CdH₅C₂SBr₃O₅ (Cm, monoclinic) | ML-r2SCAN and r2SCAN+rVV10 | ε(0): 5.62
InCr₂W₂O₃F₉ (R32, rhombohedral) | ML-DFT-r2SCAN | ε(0): 11.4
Y₄MgS₇ (Cm, monoclinic) | ML-DFT-r2SCAN | ε(0): 26.9
NaCaFeF₆ (P321, trigonal) | ML-r2SCAN+U+rVV10 and HSE06 | ε(0): 6.6